Crystal	Space group	System	Method	Remark	Result
LaPd<sub>5</sub>Au<sub>2</sub>	I4/mmm	-	ML-DFT (PBEsol)	-	estimated bandgap energy 0.00 eV
LaMgSiO<sub>4</sub>F	C2/c	-	ML-r²SCAN+rVV10	-	m<sub>e</sub>* 3.4 m₀
CaSm<sub>2</sub>O<sub>4</sub>	Pnma	-	ML-DFT (r2SCAN)	without LO-TO splitting	highest optical phonon frequency at Γ 619 1/cm
CsCu<sub>2</sub>La<sub>3</sub>Se<sub>6</sub>	C2/m	-	ML-DFT (r2SCAN)	-	estimated bandgap energy 1.37 eV
RbAu<sub>2</sub>Si	Pmna	-	ML-DFT (r2SCAN)	-	enthalpy of formation -0.31 eV per atom
LaSi<sub>2</sub>/AlGaN<sub>2</sub> (000-1) interface	-	-	ML-DFT (r2SCAN)	-	specific interface energy γ<sub>i</sub> 0.59 J/m^2
Al host with Rh solute at T = 500 K	-	-	ML-DFT (r2SCAN)	-	GB segregation free energy -0.51 eV
(100) ScFeO<sub>3</sub> surface	Pnma	from the bulk band edges	ML-hybrid DFT (HSE06)	-	ionization energy 7.16 eV